Values estimated by a neural network for possibly hypothetical materials.

We ran ML-r2SCAN on CaRhZn11 in #12 and found that its ε2 at 633 nm is 18.9.
When Ga2H6O5Sn5 in #2 is calculated with ML-r2SCAN+rVV10, the θD is 218 K.
We ran ML-r2SCAN shifted to the HSE06 gap on Sm3CoAlS7 in P63 and found that its photon energy at which the direct absorption coefficient reaches 10 μm⁻¹ is 2.78 eV.
We ran ML-r2SCAN on K2P2Pt in #63 and found that its θD is 207 K.